Surrogate-model predictions

## orthorhombic Ag2BaSnS4 (001)/trigonal SrZn2P2 (0001)
ML-predicted r2SCAN+rVV10 results
ideal work of separation: 0.56 J/m2